Surrogate-model predictions

## C [Fd-3m], complex of substitutional N on the C sublattice and an extra, interstitial Fe atom
ML-predicted HSE06 results
binding energy, neutral complex from neutral partners: 2.81 eV

## wurtzite AlN, Na_Al substitution paired with an extra, interstitial N atom
surrogate HSE06 results
binding energy (positive if they attract) (between neutral defects): 3.25 eV

## polar orthorhombic HfO2, Lu substituting for Hf next to a single W atom replacing Hf
ML-predicted HSE06 results
binding energy at E_F = the conduction band's bottom: -0.57 eV

## hexagonal La2O3, first-neighbour pair formed by one Mg atom in place of a host La atom and the Ni_i defect
ML-predicted HSE06 results
binding energy of the -3 complex: 0.31 eV

## rutile SnO2, W_Sn-H_i pair
ML-estimated HSE06 results
association energy for W_Sn(0) + H_i(+1) → W_Sn–H_i(+1): 0.19 eV

## θ-Al2O3, interstitial Ni paired with substitutional Si on the O site at nearest-neighbour distance
ML-predicted HSE06 results
energy gain upon Si_O(-2) + Ni_i(0) → Si_O–Ni_i(-2): 1.18 eV

## zinc-blende GaAs [F-43m], one S atom in place of a host As atom paired with a single Al atom replacing Ga at nearest-neighbour distance
ML-predicted HSE06 results
binding energy (positive if they attract) (Fermi level at the conduction band's bottom): 0.07 eV

## HfZrO4 [Pc], nearest-neighbor pair of a H_i interstitial and arsenic in place of one oxygen atom, an ordered alloy
ML-estimated HSE06 results
binding energy (attraction positive) for As_O(-1) + H_i(+1) → As_O–H_i(0): 0.68 eV

## MgO [Fm-3m], one Cr atom in an interstitial position paired with Ga at a site normally held by Mg at nearest-neighbour distance
estimated HSE06 results
binding energy (positive if they attract) (Ga_Mg(+1) + Cr_i(0) → Ga_Mg–Cr_i(+1)): 0.57 eV

## hafnon, HfSiO4, Al on Hf's site next to Be on Si's site
ML-predicted HSE06 results
binding energy when E_F lies at mid-gap: -0.64 eV

## 4H-SiC, 1NN complex of As occupying one C site with a single Ag atom replacing C
ML-HSE06 results
binding energy with the Fermi level at the conduction band's bottom: 0.96 eV

## c-In2O3, Be_In-N_O pair
ML-estimated HSE06 results
pair binding energy for a Fermi level at the host's own trapped hole's level: 2.14 eV

## α-quartz SiO2, first-neighbour pair formed by a single Sr atom replacing Si and the Zr_Si substitutional defect
ML-HSE06 results
fixed-charge binding energy for Sr_Si(+1) + Zr_Si(0) → Sr_Si–Zr_Si(+1): 0.79 eV

## rhombohedral LaAlO3, Nb atom occupying an Al site paired with an Y_La substitution
ML-estimated HSE06 results
equilibrium binding energy at the conduction band's bottom: 0.16 eV

## β-Ga2O3, nearest-neighbor pair of substitutional lanthanum on the gallium sublattice and indium substituting for gallium
ML-predicted HSE06 results
binding energy (Fermi level at the conduction band's bottom): -0.01 eV

## wurtzite GaN, nearest-neighbour configuration of interstitial Ga and Li on the Ga sublattice
ML-predicted HSE06 results
pair binding energy at total charge +1: 5.58 eV

## zinc-blende InP, 1NN complex of As substituting for In with a single Na interstitial
surrogate HSE06 results
energy released by the reaction As_In(0) + Na_i(+1) → As_In–Na_i(+1): 0.37 eV

## monoclinic ZrO2 [P21/c], Sn in place of one Zr atom next to Sr at a Zr site
surrogate HSE06 results
binding energy for Sn_Zr(0) + Sr_Zr(0) → Sn_Zr–Sr_Zr(0): 0.52 eV

## ceria (CeO2), C substituting for O in the first coordination shell of Ag at a site normally held by Ce
ML-HSE06 results
pair binding energy (Ag_Ce(-3) + C_O(+4) → Ag_Ce–C_O(+1)): 3.33 eV

## diamond cubic Si, Sn_Si-Sr_Si pair
ML-estimated HSE06 results
binding energy of the complex formed via Sn_Si(0) + Sr_Si(+2) → Sn_Si–Sr_Si(+2): 0.4 eV

## germanium, indium at a germanium site paired with tungsten at a germanium site
ML-predicted HSE06 results
pair binding energy at total charge +1: 0.96 eV

## anatase TiO2, Li on Ti's site next to interstitial N
ML-HSE06 results
binding energy (positive if they attract) (Fermi level at mid-gap): 2.25 eV

## zincite (ZnO), Ca_Zn-F_O pair
ML-HSE06 results
reaction energy gain for Ca_Zn(0) + F_O(+1) → Ca_Zn–F_O(+1): 0.21 eV

## zinc-blende ZnTe, complex of substitutional Cd on the Zn sublattice and Lu on the Zn site
ML-HSE06 results
binding energy (positive if they attract) (Cd_Zn(0) + Lu_Zn(+1) → Cd_Zn–Lu_Zn(+1)): 0.07 eV